Surrogate-model predictions

1. monoclinic HfO₂ (P2₁/c), As-Ti pair (AsO–TiHf): ML-predicted HSE06 (remark: shallow levels aren't counted) transition level above valence band (-1/-2) 4.3 eV
2. 4H-SiC (P6₃mc), Ga-C pair (Ga_{C}–Cᵢ): estimated HSE06 (remark: shallow levels aren't counted) transition level above valence band (+1/0) 1.93 eV